K2NaTaO4 (space group P2/c, No. 13) by ML-r2SCAN → hole mass 6.9 m_e
WNi4/Ge (110) Schottky contact by ML-r2SCAN → interface energy 0.49 J/m²
HfTi2O6 (space group Fm-3m, No. 225) by ML-r2SCAN+rVV10 → shear modulus 86 GPa
As2Tc (space group I4/mmm, No. 139), (105) facet by ML-r2SCAN+rVV10 → work function 4.85 eV
body-centered cubic Ga (space group Im-3m, No. 229), dilute Sn solute by ML-r2SCAN → heat of solution from its element 0.73 eV
Sc5Ir3 (space group P63/mcm) by ML-r2SCAN → formation energy -0.91 eV/atom
Ba3Ra6P4N2 (space group Pmm2) by ML-r2SCAN → bulk modulus 32.3 GPa
Si3Be2O (space group P4132, No. 213), (211) facet by ML-r2SCAN → surface energy 0.87 J/m2
LaNiRuGa2 (space group I-4m2) by ML-r2SCAN → shear modulus 44.0 GPa
monolayer BiOI supported on Pt (110) by ML-r2SCAN+rVV10 → unrelaxed work of separation 0.95 J/m²
HoSc2W3Br3O12 (space group P-4, No. 81), at 300 K by ML-r2SCAN → isotopically pure lattice thermal conductivity 1.21 W/(m K)
Ta19Cr15Fe3Pt4 (space group Pm, No. 6) by ML-r2SCAN → shear modulus 103 GPa